Estimated by a model fitted to DFT

Crystal & Functional & Remark & Work of separation [J/m²] \\
\hline
Ir(001)/HfSi2(111) & ML-estimated r2SCAN+rVV10 & this method has passed no lab check, and failed one on pairs that react & 5.31 \\
tetragonal MoO2(100) on top of tetragonal ZrAl3(001) & ML-estimated r2SCAN+rVV10 & - & 2.44 \\
cubic Cs2SnCl6(100) on top of triclinic HfZrO4(001) [baddeleyite (001)] & ML-estimated r2SCAN+rVV10 & - & 0.33 \\
tetragonal Mo3B2(110) on top of delafossite PtCoO2(01-12) & ML-estimated r2SCAN+rVV10 & - & 3.9 \\
monoclinic Ta2O5(110) on top of tetragonal SrTiN2(001) & ML-estimated r2SCAN+rVV10 & - & 1.56 \\
face-centered cubic Al(111) on top of orthorhombic ZrGe2(010) & ML-estimated r2SCAN+rVV10 & - & 2.31 \\
I4/mmm ZrAl3(001) on P4/nmm LaCuOSe(101) & ML-estimated r2SCAN+rVV10 & this method failed a lab check: work of separation & 1.43 \\
P6/mmm SrPd5(11-21) on C2/m Ni3Sn4(100) & ML-estimated r2SCAN+rVV10 & - & 2.78 \\
C2/m Al2O3(100) on Pnma LaAsTe(001) & ML-estimated r2SCAN+rVV10 & - & 0.45 \\
FeB-type ZrGe(110) on top of hexagonal TaB2(0001) & ML-estimated r2SCAN+rVV10 & - & 3.59 \\
Fm-3m Ag(111) on Fm-3m PrH2(111) & ML-estimated r2SCAN+rVV10 & - & 1.41 \\
P6/mmm YB2(10-11) on P-1 Ca2V2O7(001) & ML-estimated r2SCAN+rVV10 & this method failed a lab check: work of separation & 1.57 \\
cubic MgAu(110) on top of TiO2(101) (I41/amd) & ML-estimated r2SCAN+rVV10 & this method failed a lab check: work of separation & 0.98 \\
hexagonal MoP(10-11) on top of cubic ScPdSb(110) & ML-estimated r2SCAN+rVV10 & this method failed a lab check: work of separation & 2.58 \\
orthorhombic V3B4(112) on top of CdI2-type PdTe2(0001) & ML-estimated r2SCAN+rVV10 & - & 1.83 \\
β-TeO3(01-12) on top of rhombohedral Ba2PCl(0001) & ML-estimated r2SCAN+rVV10 & - & 1.83 \\
L12-ordered CuAu3(110) on top of hexagonal WS2(0001) & ML-estimated r2SCAN+rVV10 & this method failed a lab check: work of separation & 0.87 \\
rhombohedral Ti8C5(0001) on top of full-Heusler Co2FeAl(111) & ML-estimated r2SCAN+rVV10 & - & 4.79 \\
tetragonal Ti5Se4(110) on top of hexagonal TiB2(10-11) & ML-estimated r2SCAN+rVV10 & - & 1.5 \\
cubic Mo3Si(100) on top of rock-salt NbN(100) & ML-estimated r2SCAN+rVV10 & - & 3.05 \\
cubic Mo3Ga(100) on top of rhombohedral NaHF2(01-12) & ML-estimated r2SCAN+rVV10 & this method failed a lab check: work of separation & 0.89 \\
body-centered cubic Li(110) on top of orthorhombic P2O5(100) & ML-estimated r2SCAN+rVV10 & this method failed a lab check: work of separation & 1.02 \\
hexagonal MnAs(10-10) on top of hexagonal NbSe2(0001) & ML-estimated r2SCAN+rVV10 & - & 0.46 \\
tetragonal MgF2(100) on top of tetragonal PrOCl(001) & ML-estimated r2SCAN+rVV10 & - & 0.32 \\